Estimates from a network trained on simulations for known or invented materials (not simulated directly).

indium(101)/rutile-type germanium dioxide (110) / ML-r2SCAN+rVV10 (remark: this method failed a lab check) / separation work: 1.02 J m⁻²
lead metagermanate/La0.5Bi0.5Al0.25Lu0.75O3 (substrate: NaNbO3(001)) / an ML model of a dielectric-dependent hybrid + spin-orbit coupling (remark: this method failed a lab check) / valence band offset of the first layer with respect to the second layer: -0.25 eV
Li2Fe2O7·2H2O (space group C2/c) / ML-HSE / predicted band gap: 2.53 eV
amorphous Ga0.24Ge0.36As0.1S0.3 / ML-HSE (remark: a learned potential made the glass) / predicted E_g (without band tails): 1.91 eV
HgZn3Ca4TeSe4S3 (space group P3m1) / ML-r²SCAN / ΔE_f: -1.48 eV/atom
monolayer GaTe on Ta(110) / ML-r2SCAN+rVV10 with HSE06 band edges (remark: this method failed a lab check) / Φ_Bn: 0.71 eV
BeNa5B3O8 (space group P-42m) / ML-r²SCAN / static dielectric constant ε_0: 6.49
KTa0.75Sb0.25O3/potassium niobate (substrate: LSAT(001)) / an ML model of a dielectric-dependent hybrid + spin-orbit coupling (remark: this method failed a lab check) / conduction band offset of the second layer with respect to the first layer: -1.00 eV
La6AgIn5 (space group Cmmm) / ML-r²SCAN / ħω_p: 2.44 eV
RbVS3·H2S (space group Pnma), N on S's site / ML-r2SCAN+rVV10 with HSE06 band edges (remark: further charges may be stable) / ε(0/-) − E_v: 1.09 eV
LaCu2SiP (space group I4mm) / ML-r²SCAN / ΔE_f: -0.75 eV/atom
amorphous Y0.44Si0.35La0.21O1.675 / ML-r²SCAN (remark: a learned potential made the glass) / predicted band gap including tail states: 4.45 eV